Output of a DFT surrogate (not simulated directly).

crystal & space group & system & functional & remark & result \\
\hline
AlGaN$_2$(10$\bar{1}$0)/LaIr$_5$ interface & - & - & ML-r²SCAN with HSE06 band edges & this method failed a lab check & Schottky barrier to the conduction band 2.21 eV \\
Cs7LiFe8O16 & Cc & (31-1) surface & ML-DFT-r2SCAN & - & VBM depth below vacuum 3.05 eV \\
a-Hg$_{0.7}$Nb$_{0.3}$O$_{1.45}$ on InGaP$_2$ & - & - & ML-r²SCAN with hybrid band edges & a learned potential made the glass; this method failed a lab check & conduction band offset E$_c$(insulator) − E$_c$(semiconductor) -0.02 eV \\
Nd2 O8 Sb1 Ta1 & P2$_1$ & - & ML-r²SCAN+U & - & ΔE$_f$ -3.10 eV atom⁻¹ \\